# Machine-learning estimates for possibly hypothetical materials (not simulated directly)

| Formula | Symmetry | Case | Theory | Remark | Result |
|---|---|---|---|---|---|
| Hf₂VZn₂ | I4/mmm, no. 139 | - | ML-DFT-r2SCAN | - | spin-orbit-corrected cohesive energy E_coh 4.1 eV/atom |
| In₀.₈₁₂₅Ga₀.₁₈₇₅As/In₀.₃₇₅Al₀.₆₂₅As₀.₇₅P₀.₂₅ heterojunction, strained to InP (001) | - | - | ML-HSE06 + spin-orbit coupling | - | predicted bandgap of In₀.₃₇₅Al₀.₆₂₅As₀.₇₅P₀.₂₅ 1.7 eV |
| TlYPa₂O₈ | I4̄, no. 82 | - | ML-DFT-r2SCAN | - | valence band DOS mass 5 mₑ |
| CoZnSe₄ | P2/m, no. 10 | - | ML-r2SCAN+rVV10 | - | elastic constant C33 92 GPa |
| Ge₆Br₂ClF₉ | Cmce, no. 64 | - | ML-DFT-r2SCAN | - | vib. free energy (50 K) 37 meV atom⁻¹ |
| Ti₄SiCN₈ | Cmmm, no. 65 | - | ML-r2SCAN+rVV10 shifted to the HSE06 gap | - | Abbe coefficient 9 |
| Na₄AsO₄(OH) | Pnma, no. 62 | - | ML-DFT-r2SCAN | - | largest gap in the vibrational density of states (VDOS) 2582 cm^-1 |
| LaNbO4 | C2/c | - | ML-DFT-r2SCAN | - | hole effective mass including the polaron correction 7 mₑ |
| Cr₃FeO | Pm3̄m, no. 221 | - | ML-DFT-r2SCAN | - | energy of cohesion 4.0 eV/atom |
| Ra₂ZnF₆ | I4/mmm, no. 139 | - | ML-r2SCAN shifted to the HSE06 gap | - | direct absorption edge (α = 1 μm⁻¹) 8.1 eV |
| Mg₈Cu₂Zn | Immm, no. 71 | - | ML-DFT-r2SCAN | - | lowest bulk plasmon energy 11 eV |
| La₂AgZn₄Ga₃ | P4̄m2, no. 115 | - | ML-DFT-r2SCAN | - | interband imaginary permittivity ε″ at 0.5 eV 59 |
| CaGaAu | Pnma, no. 62 | - | ML-DFT-r2SCAN | - | elastic constant C66 24 GPa |
| Ti3Pt2Ga3 | P-62m | - | ML-DFT-r2SCAN | - | interband imaginary permittivity ε″ at 1.25 eV 44 |
| Pm-3n Mo3Si(100) on Fm-3m NaF(100), fit 2 | - | - | ML-r2SCAN+rVV10 | - | shortest film–substrate distance 2.3 Å |
| Li₂PbGeSe₂S₂ | C2, no. 5 | - | ML-r2SCAN shifted to the HSE06 gap | - | direct absorption edge (α = 1 μm⁻¹) 2.7 eV |
| B₂Ni₃RuSn₄ | I4/mmm, no. 139 | - | ML-DFT-r2SCAN | probably metallic, and in good metals electrons carry most of the heat | glass limit of κ_lat 0.9 W/(m·K) |
| K3Li3Te3Se8O4 | C2/c | - | ML-DFT-HSE06 | - | below-bandgap Fresnel reflectance 0.17 |
| Sr₃SeS₂ | P1, no. 1 | - | ML-r2SCAN+rVV10 and r2SCAN | - | hole polaron coupling constant (Froehlich alpha) 2.5 |
| Zr₄Sc₄TePt₃ | I4/mmm, no. 139 | - | ML-DFT-r2SCAN | - | reflectance at 450 nm 44 % |
| SrLaLuGa₄Pd₃ | P4̄m2, no. 115 | - | ML-DFT-r2SCAN | - | solar absorptance α_s (opaque) 37 % |
| Y₃Pt₄Si₄ | Immm, no. 71 | - | ML-DFT-r2SCAN | - | imaginary part of the dielectric constant at a wavelength of 633 nm 12 |
| Mg₃Co₃MnO₈ | R3̄m, no. 166 | - | ML-r2SCAN+U | - | tensile modulus 254 GPa |
| Mg₃PtSn | C2/m, no. 12 | - | ML-DFT-r2SCAN | - | imaginary part of the dielectric constant at a wavelength of 633 nm 20 |
| AuGaSe₂ | P4₂/m, no. 84 | - | ML-r2SCAN shifted to the HSE06 gap + spin-orbit coupling | - | birefringence at a wavelength of 589 nm 0.09 |
| ZnMo₃N | P1̄, no. 2 | - | ML-DFT-r2SCAN | - | density of electronic states at ε_F 0.47 per eV per atom |
| WSeS | P-3m1 | Se vacancy | ML-DFT-HSE06 | further charges may be stable | (0/−) acceptor level below the conduction band 0.3 eV |
| Zn3In2Cu2Ni | P63/mcm | - | ML-DFT-r2SCAN | - | reflectance at 450 nm 70 % |
| TiRe (100) on SiC₂N₄ (111) | - | - | ML-r2SCAN+rVV10 with HSE06 band edges | this method failed a lab check | p-SBH 3.2 eV |
| Bi3AlTi3O12 | Pc | - | ML-DFT-r2SCAN | - | Pugh's ductility index (B/G) 1.6 |
| LaNiZn₄ | P6̄m2, no. 187 | - | ML-DFT-r2SCAN | - | SOC-corrected formation energy -0.3 eV/atom |
| La₅Au₂F | Pnnm, no. 58 | - | ML-DFT-r2SCAN | - | volume 29 Å³/atom |